Surrogate-model predictions

We ran ML-r2SCAN+rVV10 on LaMg3(111) [Fm-3m] with a TaNi3(100) [Pmmn] overlayer and found that its W_sep is 3 J/m².
We ran ML-r2SCAN+rVV10 on NaBr(100) [Fm-3m] with a ScSe(100) [Fm-3m] overlayer (remark: this method failed a lab check: work of separation) and found that its W_sep is 0.2 J/m².
When SiS2(010) [Ibam] with a SrNbO3(100) [Pnma] overlayer is calculated with ML-r2SCAN+rVV10 (remark: this method failed a lab check: work of separation), the W_sep is 0.9 J/m².
We ran ML-r2SCAN+rVV10 on Cu2SiS3(010) [Cc] with a RuO2(100) [P4_2/mnm] overlayer (remark: this method failed a lab check: work of separation) and found that its W_sep is 1.1 J/m².
When LaGaO3(100) [Pnma] with a TaN(100) [Fm-3m] overlayer is calculated with ML-r2SCAN+rVV10 (remark: this method failed a lab check: work of separation), the W_sep is 2 J/m².
We ran ML-r2SCAN+rVV10 on CaGeN2(110) [I-42d] with a CdSe(11-20) [P6_3mc] overlayer and found that its W_sep is 0.9 J/m².
We ran ML-r2SCAN+rVV10 on V3S(100) [I-42m] with an YCu5(11-21) [P6/mmm] overlayer and found that its W_sep is 3 J/m².
We ran ML-r2SCAN+rVV10 on IrGe4(10-11) [P3_121] with a Ta2GaC(0001) [P6_3/mmc] overlayer and found that its W_sep is 3.7 J/m².
When I4/m Ta4N5(001) on Im-3m Fe(111) is calculated with ML-r2SCAN+rVV10, the W_sep is 2.9 J/m².
We ran ML-r2SCAN+rVV10 on YCo5(11-21) [P6/mmm] with a TaN(11-20) [P-62m] overlayer and found that its W_sep is 3.1 J/m².
When P6/mmm VB2(10-11) on R-3 Zn2SiO4(11-20) is calculated with ML-r2SCAN+rVV10 (remark: this method failed a lab check: work of separation), the W_sep is 1.6 J/m².
When Ba2ZnO3(001) [C2/c] with a Pr(0001) [P6_3/mmc] overlayer is calculated with ML-r2SCAN+rVV10 (remark: this method failed a lab check: work of separation), the W_sep is 1.2 J/m².
We ran ML-r2SCAN+rVV10 on BaMoO4(001) [I4_1/a] with a Ba3SnO(110) [Pm-3m] overlayer (remark: this method failed a lab check: work of separation) and found that its W_sep is 0.6 J/m².
When LiF(100) [Fm-3m] with a Cu3NbSe4(100) [P-43m] overlayer is calculated with ML-r2SCAN+rVV10, the W_sep is 0.4 J/m².
We ran ML-r2SCAN+rVV10 on PbCl2(100) [Pnma] with an YPo(100) [Fm-3m] overlayer (remark: this method failed a lab check: work of separation) and found that its W_sep is 0.5 J/m².
We ran ML-r2SCAN+rVV10 on CaSnO3(001) [Pnma] with a Hf5Al3N(10-10) [P6_3/mcm] overlayer (remark: this method failed a lab check: work of separation) and found that its W_sep is 3.5 J/m².